At the ML-r²SCAN+rVV10 level, In6Si2Ag6Ge5Se26 [P-1] shows a hole mass of 2.32 m_e.

According to ML-DFT-r2SCAN, Ag2CaHfS4 [P2/m, #10] has a hole mass of 0.52 m_e.

According to ML-r²SCAN+rVV10, O19Sc2Zr8 [P-4m2, #115] has a hole mass of 2.96 m_e.

According to ML-DFT-r2SCAN, N6Na3U2Y [P-1, #2] has a hole mass of 2.00 m_e.